Ca2Rh2GeCu [P4mm] was studied in ML-r2SCAN meta-GGA, where its resistivity–mean free path product (ρλ) equals 20.9 ×10⁻¹⁶ Ω m².

Sr2MgMn4Ge3 [P-4m2] was studied in ML-r2SCAN meta-GGA, where its resistivity–mean free path product (ρλ) equals 64.0 ×10⁻¹⁶ Ω m².